# Machine-learning estimates (not simulated directly)

hexagonal LaZn₅ (101̄0)/hexagonal Ru (101̄0) interface | ML-r²SCAN+rVV10 (remark: this method failed a lab check) | interface separation energy: 4.12 J m⁻²
hexagonal MoSe₂ (0001)/hexagonal BeO (101̄0) interface | ML-r²SCAN+rVV10 (remark: this method failed a lab check) | interface separation energy: 0.37 J m⁻²
orthorhombic AuSn₄ (001)/rhombohedral Bi₂Se₃ (0001) interface | ML-r²SCAN+rVV10 (remark: this method failed a lab check) | interface separation energy: 0.39 J m⁻²
P21 HfZrO4(001) [ferroelectric hafnia (100)] on Cmcm ZrSi2(021) | ML-r²SCAN+rVV10 (remark: this method failed a lab check) | interface separation energy: 1.52 J m⁻²
Cmcm ScSi(010) on Fm-3m LiF(100) | ML-r²SCAN+rVV10 (remark: this method failed a lab check) | interface separation energy: 0.42 J m⁻²
cubic MgAu (110)/cubic Cu₃VSe₄ (110) interface, lattice match 2 | ML-r²SCAN+rVV10 (remark: this method failed a lab check) | interface separation energy: 1.06 J m⁻²
Im-3m Li(110) on P42/mnm RuO2(110), fit 3 | ML-r²SCAN+rVV10 (remark: this method failed a lab check) | interface separation energy: 3.62 J m⁻²
Fm-3m PbF2(110) on Pm-3m NbO(110) | ML-r²SCAN+rVV10 (remark: this method failed a lab check) | interface separation energy: 1.87 J m⁻²
cubic ThP (100)/hexagonal YSi₂ (101̄1) interface | ML-r²SCAN+rVV10 (remark: this method failed a lab check) | interface separation energy: 1.42 J m⁻²
trigonal La₂O₂S (0001)/tetragonal CuAlTe₂ (001) interface | ML-r²SCAN+rVV10 (remark: this method failed a lab check) | interface separation energy: 0.27 J m⁻²
Fm-3m NdTe(100) on C2/m Ga2O3(100) | ML-r²SCAN+rVV10 (remark: this method failed a lab check) | interface separation energy: 0.72 J m⁻²
TiSi₂ (010) [Cmcm]/tetragonal MgGeAs₂ (001) interface | ML-r²SCAN+rVV10 (remark: this method failed a lab check) | interface separation energy: 2.11 J m⁻²
orthorhombic PtF₄ (010)/monoclinic LuNbO₄ (110) interface | ML-r²SCAN+rVV10 (remark: this method failed a lab check) | interface separation energy: 1.23 J m⁻²
cubic DyH₂ (111)/cubic GaP (110) interface | ML-r²SCAN+rVV10 (remark: this method failed a lab check) | interface separation energy: 1.55 J m⁻²
hexagonal InGaO₃ (0001)/orthorhombic InSbS₃ (001) interface | ML-r²SCAN+rVV10 (remark: this method failed a lab check) | interface separation energy: 0.49 J m⁻²
Fm-3m TiN(100) on Immm Na2PtO2(001), fit 3 | ML-r²SCAN+rVV10 (remark: this method failed a lab check) | interface separation energy: 0.76 J m⁻²
rhombohedral RhF₃ (011̄2)/monoclinic Y₂MoO₆ (010) interface | ML-r²SCAN+rVV10 (remark: this method failed a lab check) | interface separation energy: 2.05 J m⁻²
orthorhombic YAlO₃ (110)/tetragonal ZnF₂ (100) interface | ML-r²SCAN+rVV10 (remark: this method failed a lab check) | interface separation energy: 2.05 J m⁻²
orthorhombic ThS₂ (100)/trigonal Sm₂O₂S (011̄1) interface | ML-r²SCAN+rVV10 (remark: this method failed a lab check) | interface separation energy: 0.76 J m⁻²
cubic KTaO₃ (110)/cubic Cu₃VS₄ (110) interface | ML-r²SCAN+rVV10 (remark: this method failed a lab check) | interface separation energy: 0.91 J m⁻²
tetragonal In (101)/cubic Cu (100) interface, lattice match 2 | ML-r²SCAN+rVV10 (remark: this method failed a lab check) | interface separation energy: 2.20 J m⁻²
hexagonal Ti₃Al (0001)/tetragonal SrZnF₄ (001) interface | ML-r²SCAN+rVV10 (remark: this method failed a lab check) | interface separation energy: 2.11 J m⁻²
Fm-3m Be2C(111) on Pnma SrCaSi(100) | ML-r²SCAN+rVV10 (remark: this method failed a lab check) | interface separation energy: 0.65 J m⁻²
Fm-3m NdTe(100) on R-3c GaF3(01-12) | ML-r²SCAN+rVV10 (remark: this method failed a lab check) | interface separation energy: 1.27 J m⁻²
Fm-3m TiN(100) on Im-3m Ta(110) | ML-r²SCAN+rVV10 (remark: this method failed a lab check) | interface separation energy: 2.89 J m⁻²
orthorhombic LaAsTe (100)/tetragonal KN₃ (112) interface | ML-r²SCAN+rVV10 (remark: this method failed a lab check) | interface separation energy: 0.55 J m⁻²
rhombohedral KNdTe₂ (101̄4)/monoclinic Ba₃As₁₄ (010) interface | ML-r²SCAN+rVV10 (remark: this method failed a lab check) | interface separation energy: 0.37 J m⁻²
C2/c BiO2(111) on R-3m MgAl2Se4(0001) | ML-r²SCAN+rVV10 (remark: this method failed a lab check) | interface separation energy: 0.42 J m⁻²
cubic Cu (111)/cubic TbN (100) interface | ML-r²SCAN+rVV10 (remark: this method failed a lab check) | interface separation energy: 1.63 J m⁻²
P212121 As2O5(100) on F-43m BeS(110) | ML-r²SCAN+rVV10 (remark: this method failed a lab check) | interface separation energy: 1.14 J m⁻²
cubic CdS (100)/cubic PbTe (100) interface | ML-r²SCAN+rVV10 (remark: this method failed a lab check) | interface separation energy: 0.58 J m⁻²
cubic Ta (110)/rhombohedral Ga₂O₃ (0001) interface | ML-r²SCAN+rVV10 (remark: this method failed a lab check) | interface separation energy: 2.43 J m⁻²